Machine-learning estimates (not simulated directly):

We ran ML-DFT-r2SCAN on the amorphous Al2O3/AlBe interface, with 2 interfacial O atoms per nm² (remark: a learned potential made the glass; this method failed a lab check) and found that its effective metal work function is 3.57 eV.
We ran ML-DFT-r2SCAN on the amorphous Al2O3/Ni3Pt interface (remark: a learned potential made the glass; this method failed a lab check) and found that its effective metal work function is 4.69 eV.
When the amorphous HfO2/crystalline Mo3TaC4 interface is calculated with ML-DFT-r2SCAN (remark: a learned potential made the glass; this method failed a lab check), the effective metal work function is 4.26 eV.
When the amorphous Al2O3/VZr interface is calculated with ML-DFT-r2SCAN (remark: a learned potential made the glass; this method failed a lab check), the effective metal work function is 3.63 eV.
We ran ML-DFT-r2SCAN on the amorphous HfO2/Sc3Hf interface (remark: a learned potential made the glass; this method failed a lab check) and found that its effective metal work function is 3.37 eV.
We ran ML-DFT-r2SCAN on the amorphous ZrO2/crystalline HfRuC2 interface (remark: a learned potential made the glass; this method failed a lab check) and found that its effective metal work function is 4.19 eV.
We ran ML-DFT-r2SCAN on the amorphous Al2O3/largely disordered TlZn interface, with 2 interfacial O atoms per nm² (remark: a learned potential made the glass; this method failed a lab check) and found that its effective metal work function is 4.43 eV.
When the amorphous SiO2/Mo3Nb interface is calculated with ML-DFT-r2SCAN (remark: a learned potential made the glass; this method failed a lab check), the effective metal work function is 3.96 eV.
We ran ML-DFT-r2SCAN on the amorphous ZrO2/crystalline Hf3Si interface (remark: a learned potential made the glass; this method failed a lab check) and found that its effective metal work function is 3.62 eV.
We ran ML-DFT-r2SCAN on the amorphous Al2O3/Bi3Cu interface (remark: a learned potential made the glass; this method failed a lab check) and found that its effective metal work function is 4.36 eV.
When the amorphous HfSiO4/crystalline Nb3AlN4 interface, with 2 interfacial O atoms per nm² is calculated with ML-DFT-r2SCAN (remark: a learned potential made the glass; this method failed a lab check), the effective metal work function is 4.20 eV.
We ran ML-DFT-r2SCAN on the amorphous HfO2/largely disordered Al3Ru interface, with 4.5 interfacial O atoms per nm² (remark: a learned potential made the glass; this method failed a lab check) and found that its effective metal work function is 3.61 eV.
When crystalline Zr3ScN4 on amorphous HfO2 with 2 O/nm² between them is calculated with ML-DFT-r2SCAN (remark: a learned potential made the glass; this method failed a lab check), the effective metal work function is 3.89 eV.
We ran ML-DFT-r2SCAN on the amorphous SiO2/TiSi3 interface (remark: a learned potential made the glass; this method failed a lab check) and found that its effective metal work function is 4.26 eV.
When the amorphous HfSiO4/crystalline Ga3Mo interface, with 2 interfacial O atoms per nm² is calculated with ML-DFT-r2SCAN (remark: a learned potential made the glass; this method failed a lab check), the effective metal work function is 4.66 eV.
When the amorphous Al2O3/AlZn interface is calculated with ML-DFT-r2SCAN (remark: a learned potential made the glass; this method failed a lab check), the effective metal work function is 3.70 eV.